A fitted model's guesses for possibly hypothetical materials (not calculations).

With ML-r2SCAN with HSE06's shift, we obtain for amorphous Hf-Ba-Si-Zr-O (cation ratio Hf:Ba:Si:Zr = 61:26:9:4) (remark: a learned potential made the glass; this method failed a lab check) an estimated Tauc gap of 5.55 eV.

With ML-r2SCAN with HSE06's shift, we obtain for amorphous silicon-arsenic-selenium (48 at.% Si, 31 at.% As and 21 at.% Se) (remark: a learned potential made the glass; this method failed a lab check) an estimated Tauc gap of 1.46 eV.

With ML-r2SCAN with HSE06's shift, we obtain for amorphous germanium-selenium-sulfur (9 at.% Ge, 11 at.% Se and 80 at.% S) (remark: a learned potential made the glass; this method failed a lab check) an estimated Tauc gap of 2.27 eV.

Calculations on amorphous germanium-tellurium-selenium (64 at.% Ge, 18 at.% Te and 18 at.% Se) with ML-r2SCAN with HSE06's shift (remark: a learned potential made the glass; this method failed a lab check) yield an estimated Tauc gap of 0.41 eV.

Calculations on amorphous Pb-Ge-Al-O (cation ratio Pb:Ge:Al = 63:25:12) with ML-r2SCAN with HSE06's shift (remark: a learned potential made the glass; this method failed a lab check) yield an estimated Tauc gap of 3.23 eV.

Calculations on amorphous germanium-tellurium-selenium (37 at.% Ge, 39 at.% Te and 24 at.% Se) with ML-r2SCAN with HSE06's shift (remark: a learned potential made the glass; this method failed a lab check) yield an estimated Tauc gap of 0.67 eV.

Calculations on amorphous Te-Ta-O (cation ratio Te:Ta = 53:47) with ML-r2SCAN with HSE06's shift (remark: a learned potential made the glass; this method failed a lab check) yield an estimated Tauc gap of 3.89 eV.

Calculations on amorphous Al₂₄.₆Zr₁₂.₇La₃.₇O₄₁.₃N₁₇.₇ with ML-r2SCAN with HSE06's shift (remark: a learned potential made the glass; this method failed a lab check) yield an estimated Tauc gap of 3.96 eV.

Calculations on amorphous Te49La28As23 oxide with ML-r2SCAN with HSE06's shift (remark: a learned potential made the glass; this method failed a lab check) yield an estimated Tauc gap of 3.95 eV.

With ML-r2SCAN with HSE06's shift, we obtain for amorphous arsenic-tellurium-sulfur (10 at.% As, 6 at.% Te and 84 at.% S) (remark: a learned potential made the glass; this method failed a lab check) an estimated Tauc gap of 1.91 eV.

With ML-r2SCAN with HSE06's shift, we obtain for amorphous Al69B21Zr10 oxide (remark: a learned potential made the glass; this method failed a lab check) an estimated Tauc gap of 5.67 eV.

With ML-r2SCAN with HSE06's shift, we obtain for amorphous Ca/P-doped SiO₂ (13 cation % Ca and 11 cation % P) (remark: a learned potential made the glass; this method failed a lab check) an estimated Tauc gap of 7.19 eV.